Surrogate-model predictions

Task: estimate the surrogate r2SCAN result for the La interstitial, q = +3 in tetragonal ZrO2.
Answer: long-range migration barrier 2.4 eV

Task: estimate the surrogate HSE06 result for the Nb_Sn substitutional defect with Cu at an interstitial site as its nearest neighbour in litharge-type SnO.
Answer: binding energy (positive if they attract) (Nb_Sn(+1) + Cu_i(+1) → Nb_Sn–Cu_i(+2)) -0.12 eV

Q: What does ML-estimated HSE06 give for the Bi_Si-O_i complex in 4H-SiC?
A: The binding energy for Bi_Si(-1) + O_i(-2) → Bi_Si–O_i(-3) is -0.1 eV.

Q: What does ML-predicted HSE06 give for an extra, interstitial N atom beside Be in place of one C atom in C (Fd-3m) (remark: shallow levels aren't counted)?
A: The transition level for -1/-2 relative to the VBM is 5.08 eV.